PdRh4Sc5 (space group No. 123) by ML-DFT (r2SCAN) → shear modulus G 58 GPa
Al2Ca3Ge4 (space group No. 12) by ML-DFT (r2SCAN) → shear modulus G 35 GPa